Machine-learned estimates follow: all values approximate what the named method would give, and none is a calculation or measurement. Some random noise has been added.

For reference, the ML-estimated r2SCAN segregation energy (final minus initial energy as the dopant leaves the semiconductor interior for the best interface site) for Pt at an interstitial site at the boundary between Si(001) and a film of Eu (remark: an idealized interface) is about -7.13 eV.
Estimated binding energy for SiGe, ordered as zinc blende (the real alloy is random) containing a single Al atom replacing Si and an extra Al atom between lattice sites as nearest neighbours (remark: all defects neutral) (ML-estimated HSE06): 1.9 eV.
Turning to the In-on-Si substitution at the Si(001) face beneath a layer of Y5Ge3 (remark: an idealized interface), the ML-estimated r2SCAN segregation energy per dopant atom amounts to -1.92 eV.
For the binding energy for the first-neighbour pair formed by a single Ni interstitial and Zn substituting for Si in SiGe (F-43m) (remark: all defects neutral), the ML-estimated HSE06 value is about 2.07 eV.
